Approximate values from a learned model for materials that may not exist (not first-principles results):

| compound | functional | remark | V_t shift [V] |
|---|---|---|---|
| amorphous SiO2/HfO2 with an oxide layer of 75% Dy and 25% In | ML-r2SCAN | a learned potential made the glass; this method failed a lab check; the HfO2 is largely crystalline | -0.316 |
| a-SiO2/(In,Bi)O_x/a-HfO2 (In:Bi = 75:25 in the interlayer) | ML-r2SCAN | a learned potential made the glass; this method failed a lab check; the HfO2 is largely crystalline | -0.348 |
| a-SiO2/(La,Hg)O_x/a-HfO2 (La:Hg = 75:25 in the interlayer) | ML-r2SCAN | a learned potential made the glass; this method failed a lab check; the HfO2 is largely crystalline | -0.783 |
| amorphous SiO2/HfO2 with an oxide layer of 75% Lu and 25% Yb | ML-r2SCAN | a learned potential made the glass; this method failed a lab check; the HfO2 is largely crystalline | -0.256 |
| amorphous SiO2/HfO2 with an oxide layer of 75% Tb and 25% La | ML-r2SCAN | a learned potential made the glass; this method failed a lab check; the HfO2 is largely crystalline | -0.477 |
| amorphous SiO2/HfO2 with an oxide layer of 75% Yb and 25% Lu | ML-r2SCAN | a learned potential made the glass; this method failed a lab check; the HfO2 is largely crystalline | -0.262 |
| a-SiO2/(Ce,Be)O_x/a-HfO2 (Ce:Be = 75:25 in the interlayer) | ML-r2SCAN | a learned potential made the glass; this method failed a lab check; the HfO2 is largely crystalline | -0.424 |
| a-SiO2/(Ce,In)O_x/a-HfO2 (Ce:In = 50:50 in the interlayer) | ML-r2SCAN | a learned potential made the glass; this method failed a lab check; the HfO2 is largely crystalline | -0.341 |
| amorphous SiO2/HfO2 with an oxide layer of 75% Ga and 25% Ba | ML-r2SCAN | a learned potential made the glass; this method failed a lab check; the HfO2 is largely crystalline | -0.409 |
| amorphous SiO2/HfO2 with an oxide layer of Te, at 10.9×10¹⁴ cations/cm² | ML-r2SCAN | a learned potential made the glass; this method failed a lab check; the HfO2 is largely crystalline | -0.913 |
| amorphous SiO2/HfO2 with an oxide layer of Ti, at 3.6×10¹⁴ cations/cm² | ML-r2SCAN | a learned potential made the glass; this method failed a lab check; the HfO2 is largely crystalline | -0.090 |
| a-SiO2/(Nb,Sm)O_x/a-HfO2 (Nb:Sm = 50:50 in the interlayer) | ML-r2SCAN | a learned potential made the glass; this method failed a lab check; the HfO2 is largely crystalline | -0.253 |
| a-SiO2/(Sn,Zr)O_x/a-HfO2 (Sn:Zr = 75:25 in the interlayer) | ML-r2SCAN | a learned potential made the glass; this method failed a lab check; the HfO2 is largely crystalline | -0.057 |
| a-SiO2/(Al,Y)O_x/a-HfO2 (Al:Y = 75:25 in the interlayer) | ML-r2SCAN | a learned potential made the glass; this method failed a lab check; the HfO2 is largely crystalline | -0.021 |
| a-SiO2/(Ca,Ce)O_x/a-HfO2 (Ca:Ce = 75:25 in the interlayer) | ML-r2SCAN | a learned potential made the glass; this method failed a lab check; the HfO2 is largely crystalline | -0.752 |
| a-SiO2/(V,Nb)O_x/a-HfO2 (V:Nb = 50:50 in the interlayer) | ML-r2SCAN | a learned potential made the glass; this method failed a lab check; the HfO2 is largely crystalline | -0.266 |
| a-SiO2/a-HfO2 interface with RbO_x interlayer | ML-r2SCAN | a learned potential made the glass; this method failed a lab check; the HfO2 is largely crystalline | -2.192 |
| amorphous SiO2/HfO2 with an oxide layer of 75% Tl and 25% Sr | ML-r2SCAN | a learned potential made the glass; this method failed a lab check; the HfO2 is largely crystalline | -1.179 |
| a-SiO2/(Ge,Dy)O_x/a-HfO2 (Ge:Dy = 50:50 in the interlayer) | ML-r2SCAN | a learned potential made the glass; this method failed a lab check; the HfO2 is largely crystalline | -0.198 |
| a-SiO2/(Be,Ge)O_x/a-HfO2 (Be:Ge = 75:25 in the interlayer) | ML-r2SCAN | a learned potential made the glass; this method failed a lab check; the HfO2 is largely crystalline | 0.133 |
| a-SiO2/a-HfO2 interface with PoO_x interlayer | ML-r2SCAN | a learned potential made the glass; this method failed a lab check; the HfO2 is largely crystalline | -0.844 |
| a-SiO2/(Nd,Ce)O_x/a-HfO2 (Nd:Ce = 75:25 in the interlayer) | ML-r2SCAN | a learned potential made the glass; this method failed a lab check; the HfO2 is largely crystalline | -0.537 |
| a-SiO2/(Nb,Hg)O_x/a-HfO2 (Nb:Hg = 75:25 in the interlayer) | ML-r2SCAN | a learned potential made the glass; this method failed a lab check; the HfO2 is largely crystalline | -0.482 |
| a-SiO2/(Pm,Ca)O_x/a-HfO2 (Pm:Ca = 75:25 in the interlayer) | ML-r2SCAN | a learned potential made the glass; this method failed a lab check; the HfO2 is largely crystalline | -0.666 |
| a-SiO2/(Ga,Tl)O_x/a-HfO2 (Ga:Tl = 50:50 in the interlayer) | ML-r2SCAN | a learned potential made the glass; this method failed a lab check; the HfO2 is largely crystalline | -0.747 |
| (Be,Nb)O_x-inserted amorphous SiO2/HfO2 at a cation dose of 3.6×10¹⁴ cm⁻² (50% Be, 50% Nb) | ML-r2SCAN | a learned potential made the glass; this method failed a lab check; the HfO2 is largely crystalline | -0.029 |
| a-SiO2/(Te,Be)O_x/a-HfO2 (Te:Be = 75:25 in the interlayer) | ML-r2SCAN | a learned potential made the glass; this method failed a lab check; the HfO2 is largely crystalline | -0.705 |
| a-SiO2/(Sm,Sc)O_x/a-HfO2 (Sm:Sc = 75:25 in the interlayer) | ML-r2SCAN | a learned potential made the glass; this method failed a lab check; the HfO2 is largely crystalline | -0.424 |
| amorphous SiO2/HfO2 with an oxide layer of 50% Ho and 50% Zr | ML-r2SCAN | a learned potential made the glass; this method failed a lab check; the HfO2 is largely crystalline | -0.209 |
| a-SiO2/(La,Tm)O_x/a-HfO2 (La:Tm = 50:50 in the interlayer) | ML-r2SCAN | a learned potential made the glass; this method failed a lab check; the HfO2 is largely crystalline | -0.456 |
| a-SiO2/(Y,Ra)O_x/a-HfO2 (Y:Ra = 75:25 in the interlayer) | ML-r2SCAN | a learned potential made the glass; this method failed a lab check; the HfO2 is largely crystalline | -0.636 |
| a-SiO2/(Ga,Ca)O_x/a-HfO2 (Ga:Ca = 75:25 in the interlayer) | ML-r2SCAN | a learned potential made the glass; this method failed a lab check; the HfO2 is largely crystalline | -0.215 |